Output of a DFT surrogate for real and hypothetical materials:

Bi$_{3}$Sc$_{10}$Te$_{3}$ (space group #189) by ML-r2SCAN meta-GGA → elastic constant (C13) 37 GPa
Ca2IrIn8 (space group P4/mmm) by ML-r2SCAN meta-GGA → Poisson ratio 0.260
PdSi (111) (MnP structure)–Rh (001) interface by ML-r²SCAN+rVV10 (remark: this method failed a lab check) → contact angle 62 degrees
AuRh$_{3}$VTi$_{7}$ (space group #191) by ML-r2SCAN meta-GGA → daylight through a 10 nm film 18.6 %
HfN (001) (rock salt structure)–Ni (001) interface by ML-r²SCAN+rVV10 → spacing 2.13 Å
MoSeS (space group #187), missing Mo atom (V$_\text{Mo}$), in the growth regime where the defect forms most readily by ML-r²SCAN+rVV10 with HSE06 band edges (remark: further charges may be stable) → formation energy with Fermi level at valence band top (charge 0) 3.66 eV
ZnPd$_{6}$Sr$_{2}$ (space group #139) by ML-r2SCAN meta-GGA → Young's modulus 85 GPa
Y$_{5}$GeSe$_{4}$ (space group #12) by ML-r2SCAN meta-GGA → mean interband ε2 from 800 to 2500 nm 5.3